Surrogate-model predictions

1. baddeleyite-type hafnium oxide, La–Na defect pair (La_Hf–Na_i): ML-DFT-HSE06 pairing energy (neutral defects, positive = bound) 5.14 eV
2. wurtzite gallium nitride (space group P63mc, #186), Nb at the Ga position adjacent to vanadium in an interstitial position: ML-DFT-HSE06 pairing energy (Nb_Ga⁰ + vanadium_i⁺ ⇌ (Nb_Ga-vanadium_i)⁺, positive = bound) 1.06 eV
3. diamond cubic silicon, F–Na defect pair (F_Si–Na_i): surrogate DFT-HSE06 pairing energy (EF = Ev + Eg/2, positive = bound) 0.79 eV
4. monoclinic ZrO2 (space group P21/c), I on O's site next to Y on Zr's site: ML-predicted DFT-HSE06 pairing energy (Fermi level at the host's own trapped hole's level, positive = bound) 1.03 eV
5. 3C-SiC (space group F-43m), N on C's site next to S on Si's site: estimated DFT-HSE06 pairing energy (N_C⁺ + S_Si⁰ + e⁻ ⇌ (N_C-S_Si)⁰, positive = bound) 1.24 eV
6. beta-Ga2O3 (space group C2/m), Ge on Ga's site next to La on Ga's site: estimated DFT-HSE06 pairing energy (Ge_Ga⁺ + La_Ga⁺ ⇌ (Ge_Ga-La_Ga)²⁺, positive = bound) -0.14 eV